ML estimates for materials that may not exist:

[ML-r²SCAN] Be5TeS4 (space group I-4), (001) surface: E_surf = 0.84 J m-2
[ML-r²SCAN] (101)-oriented Ba1 In2 Pd2 surface (space group No. 70): E_surf = 0.70 J m-2
[ML-PBEsol + spin-orbit coupling] Ag1 Au1 Cu5 Pd1 (space group No. 149): electron-phonon resistivity at 300 K = 3.49 uOhm cm
[ML-r²SCAN] C4H5N3O4S (space group No. 14), neutral oxygen vacancy (V_{O}), O-rich: formation energy E_f = 1.86 eV
[ML-r2SCAN with HSE06 band edges] Bi1 O19 Ta7 (space group No. 188), vanadium substituting for tantalum (remark: further charges may be stable): (1+/0) CTL above the VBM = 1.11 eV
[ML-r2SCAN+rVV10] Ca3 O3 Ru1 Zn2 (space group No. 129): estimated energy gap = 0.00 eV
[ML-r²SCAN] melt-quenched amorphous Ge0.41Te0.38S0.21 (remark: a learned potential made the glass): DC dielectric constant = 20.5
[ML-HSE] TaBr4 (space group C2/m): high-frequency dielectric constant = 4.80